Estimated by a model fitted to DFT

At the ML-estimated r2SCAN+rVV10 level, a film of Bi2Al4O9(010) on orthorhombic CaSnO3(001) shows an interface separation energy of 0.61 J/m^2. At the ML-estimated r2SCAN+rVV10 level, a film of Th(111) on Ti3InN(100) shows an interface separation energy of 2.78 J/m^2. According to ML-estimated r2SCAN+rVV10, a film of Mo5Si3(100) on V(110) has an interface separation energy of 5.09 J/m^2. According to ML-estimated r2SCAN+rVV10, a film of cubic C(111) on PbSe(100) has an interface separation energy of 2.16 J/m^2. According to ML-estimated r2SCAN+rVV10, a film of YGe3(010) on monoclinic MoO2(010) has an interface separation energy of 2.36 J/m^2. According to ML-estimated r2SCAN+rVV10, I4mm Pb2ZrTiO6(100) [perovskite (110)] on I4/mmm PbF4(001) has an interface separation energy of 1.22 J/m^2. According to ML-estimated r2SCAN+rVV10, a film of LaZn5(10-10) on LaH2(110) has an interface separation energy of 1.86 J/m^2. At the ML-estimated r2SCAN+rVV10 level, a film of Pt3Si(110) on cubic ZrO2(111) (remark: this method failed a lab check: work of separation) shows an interface separation energy of 1.17 J/m^2.